Estimates, from a fitted model

Columns: ML-estimated refractive index n; ML-estimated E_g [electron-volts]; ML-estimated formation enthalpy [eV per atom]
Na2LaCs4ClO4 | 1.8, 3.56, -2.0
Ba3Si3Fe2S12 | 2.2, 2.00, -1.4
Cs2BaBe2NiF10 | 1.4, 5.56, -3.3
GeC | 2.8, 2.58, 0.12
K2Ca2(SeO4)3 (P2_13) | 1.6, 4.79, -1.8
H4PI | 1.9, 4.43, -0.13
Co(HO)3 | 1.9, 2.83, -1.1
rhenium bromide ReBr4 | 2.5, 1.26, -0.47